Output of a DFT surrogate for real and hypothetical materials.

Crystal	Symmetry	Case	Functional	Remark	Ionization energy [eV]
rhombohedral Sm2MgGeO6	R32	(10-11) slab	ML-r2SCAN meta-GGA	4f levels left out	5.45
trigonal Li2CaGa4Se2S2	P-3m1	(0001) slab	ML-r2SCAN+rVV10	-	3.89
stannite CZTS	-	(110) slab	ML-r2SCAN meta-GGA	-	5.46
tetragonal BaCdTe2	I4/mcm	(213) slab	ML-r2SCAN+rVV10	-	4.80
orthorhombic BaTi2O4	Pmmn	(021) slab	ML-r2SCAN+U	-	2.50
orthorhombic Sr3Ca4Cu2As6	Pnma	(001) slab	ML-r2SCAN+rVV10	-	2.64
monoclinic magnesium niobate (MgNb2O6)	C2/m	(20-1) slab	ML-r2SCAN meta-GGA	-	8.42
orthorhombic HfTi2O6	Pnnm	(010) slab	ML-r2SCAN meta-GGA	-	7.87
hexagonal Ba2MgIrO6	P63mc	(10-11) slab	ML-r2SCAN+U	-	3.81
monoclinic KYCd2Te4	C2/m	(001) slab	ML-r2SCAN+rVV10	-	3.51
monoclinic InAlTe3	Cc	(010) slab	ML-r2SCAN meta-GGA	-	5.27
tetragonal PdTiO4	I41md	(112) slab	ML-r2SCAN+U	-	7.25